Calculated results with some random noise added

approximate r2SCAN gives interstitially diffusing Ti [+4] in ZrO2 (monoclinic) a migration barrier (along [1 0 1]) of 1.91 eV.
approximate HSE06 gives a complex of In on the Ge site and a missing Ge atom in diamond-cubic Ge (Fd-3m) a (-1/-2) level measured from the valence band maximum of 0.4 eV.
approximate HSE06 predicts that As at a Ga site next to an In atom occupying a Ga site in zinc-blende GaAs has a location of ε(+1/0) above the valence band edge of 0.84 eV.
approximate HSE06 predicts that In at a site normally held by Hf and the O monovacancy side by side in monoclinic HfO2 (P21/c) has a binding energy with the Fermi level at the conduction band's bottom of 1.56 eV.
approximate HSE06 predicts that In occupying one Sn site as a nearest neighbour of Na occupying one Sn site in α-SnO (P4/nmm) has a binding energy with pair and constituents neutral of -0.18 eV.
approximate HSE06 gives the Y_La-O_i pair in hexagonal La2O3 (P-3m1) a binding energy with pair and constituents neutral of 0.2 eV.
approximate r2SCAN gives Br on interstitial sites in the +1 charge state in MgO (rock-salt) (remark: The lowest form's or the saddle's largest moves, in the smaller cell and then in HSE06, add up to over 0.8 Å, so HSE06's value is less sure) a migration barrier (in all three dimensions) of 2.05 eV.
approximate HSE06 predicts that Mg on the Ti sublattice in the first coordination shell of Sc occupying one Ti site in tetragonal SrTiO3 (remark: sensitive to the host's soft mode; the perfect host can distort, which the reference lacks; Mg_Ti–Sc_Ti(0) has rearranged away from the named sites; the host may rearrange around Mg_Ti–Sc_Ti(0); Mg_Ti–Sc_Ti(-1) has rearranged away from the named sites; the host may rearrange around Mg_Ti–Sc_Ti(-1)) has a transition level above valence band (0/-1) of 0.13 eV.